Estimated by a model fitted to DFT

At the ML-estimated HSE06 level, Ag replacing a Hf atom paired with N substituting for O in monoclinic HfO2 (remark: shallow levels aren't counted) shows a location of ε(-2/-4) above the valence band edge of 2.91 eV. According to ML-predicted HSE06, a complex of substitutional Cl on the Si sublattice and Zn at a C site in 4H-SiC (remark: shallow levels aren't counted) has a position of the +1/0 level above the VBM of 1.68 eV.